Surrogate-model predictions

| Formula | Symmetry | System | Method | Remark | Result |
|---|---|---|---|---|---|
| monoclinic HfO₂ | - | arsenic on the oxygen site paired with hydrogen in an interstitial position | ML-predicted DFT-HSE06 | - | E_bind for n-type limit, EF = Ec (positive means attraction) 0.15 eV |
| 4H-SiC | P63mc | H on C's site next to interstitial vanadium (V, which isn't a vacancy) | ML-estimated DFT-HSE06 | shallow levels aren't counted | E(0/−1) - E_VBM 2.68 eV |
| α-Al₂O₃ | R3̄c | beryllium on the aluminum site paired with nitrogen in an interstitial position | ML-DFT-HSE06 | - | E_bind for Be_Al′ + Nᵢ• -> (Be_Al-Nᵢ)× (positive means attraction) 1.43 eV |